Estimates for ideal, clean interfaces

Compound	Theory	Work of separation per unit area [J/m^2]
Pc Ag<sub>2</sub>ZnSiO<sub>4</sub>(010)/I-42d AgInSe<sub>2</sub>(110) interface	ML-predicted r²SCAN+rVV10	0.7
I4/mmm Pt<sub>2</sub>Si(112)/C2/m TiO(201) interface	ML-predicted r²SCAN+rVV10	2.86